Estimates from a network trained on simulations

Within ML-r²SCAN, Ra4Cu2WMoO12 (P4/m) is found to have a predicted dE_g/d ln V of 2.63 eV.